# A fitted model's guesses for known or invented materials (not simulated directly)

crystalline Zr3WC4 on amorphous HfO2 / ML-DFT-r2SCAN (remark: a learned potential made the glass) / unrelaxed work of separation: 1.8 J m-2